Machine-learning estimates, not calculations

crystal & method & remark & result \\
\hline
P6/mmm TaB2(10-11) on Cmcm FeAl6(100) & ML-predicted r2SCAN+rVV10 & - & interface separation energy 2.44 J m-2 \\
CuAu(101) in contact with RhSi(110) & ML-predicted r2SCAN+rVV10 & this method has passed no lab check, and failed one on pairs that react & work of interfacial separation per unit area 2.61 J m-2 \\
film of tetragonal Cu$_{2}$ZnSiTe$_{4}$(103) on tetragonal Cu$_{2}$CdSiTe$_{4}$(103) & ML-predicted r2SCAN+rVV10 & - & interface separation energy 1.23 J m-2 \\
film of hexagonal Ti(10-11) on tetragonal Ta$_{3}$B$_{2}$(111) & ML-predicted r2SCAN+rVV10 & - & interface separation energy 5.38 J m-2 \\
film of hexagonal Mg(10-10) on trigonal Sc$_{2}$C(01-11) & ML-predicted r2SCAN+rVV10 & - & interface separation energy 1.61 J m-2 \\
Fm-3m Be2C(111) on Immm Rb2PtS2(001) & ML-predicted r2SCAN+rVV10 & - & interface separation energy 0.26 J m-2 \\
film of TiSi$_{2}$(010) [Fddd] on hexagonal Ta$_{2}$GaC(0001) & ML-predicted r2SCAN+rVV10 & - & interface separation energy 4.16 J m-2 \\
P63/mmc Ru2B3(10-10) on F-43m CdS(110) & ML-predicted r2SCAN+rVV10 & this method failed a lab check: work of separation & interface separation energy 1.55 J m-2 \\
film of tetragonal AcOCl(001) on rhombohedral LaAlO$_{3}$(01-12) & ML-predicted r2SCAN+rVV10 & - & interface separation energy 0.51 J m-2 \\
film of rhombohedral Bi$_{2}$Te$_{3}$(0001) on monoclinic In$_{6}$S$_{7}$(101) & ML-predicted r2SCAN+rVV10 & - & interface separation energy 0.23 J m-2 \\
V(110) on RuO2(100) (rutile structure) & ML-predicted r2SCAN+rVV10 & this method has passed no lab check, and failed one on pairs that react & work of interfacial separation per unit area 5.92 J m-2 \\
Fm-3m YSe(100) on F-43m YNiSb(100) & ML-predicted r2SCAN+rVV10 & this method failed a lab check: work of separation & interface separation energy 1.12 J m-2 \\
film of orthorhombic YGe$_{3}$(010) on L10 MnPt(101) & ML-predicted r2SCAN+rVV10 & - & interface separation energy 2.92 J m-2 \\
film of orthorhombic Ag$_{2}$SiO$_{3}$(001) on cubic MgTe$_{2}$(100) & ML-predicted r2SCAN+rVV10 & - & interface separation energy 1.08 J m-2 \\
Ca(001) on GeO2(101) (rutile structure) & ML-predicted r2SCAN+rVV10 & this method failed a lab check: a work of adhesion's change between two substrates & work of interfacial separation per unit area 3.62 J m-2 \\
Rh(111) in contact with HfSi(111) & ML-predicted r2SCAN+rVV10 & this method has passed no lab check, and failed one on pairs that react & work of interfacial separation per unit area 4.71 J m-2 \\
P63/mmc Tm(0001) on R-3c Ti2O3(0001) & ML-predicted r2SCAN+rVV10 & - & interface separation energy 2.95 J m-2 \\
film of β-Mo$_{2}$N(001) on β-BeO$_{2}$H$_{2}$(011) & ML-predicted r2SCAN+rVV10 & this method failed a lab check: work of separation & interface separation energy 0.95 J m-2 \\
film of tetragonal WO$_{3}$(001) on tetragonal CsAuCl$_{3}$(001) & ML-predicted r2SCAN+rVV10 & - & interface separation energy 0.22 J m-2 \\
film of cubic Pd$_{3}$Sn(111) on cubic AcH$_{2}$(111) & ML-predicted r2SCAN+rVV10 & - & interface separation energy 2.22 J m-2 \\
film of hexagonal AlB$_{2}$(0001) on hexagonal BN(0001) & ML-predicted r2SCAN+rVV10 & this method failed a lab check: work of separation & interface separation energy 0.38 J m-2 \\
P4/mmm BaNb7O9(001) on Im-3m Cr(110) & ML-predicted r2SCAN+rVV10 & - & interface separation energy 1.88 J m-2 \\
film of orthorhombic Ca$_{2}$SnO$_{4}$(101) on cubic RuSi(110) & ML-predicted r2SCAN+rVV10 & - & interface separation energy 1.72 J m-2 \\
film of trigonal IrGe$_{4}$(10-10) on orthorhombic TiGe$_{2}$(111) & ML-predicted r2SCAN+rVV10 & - & interface separation energy 1.97 J m-2 \\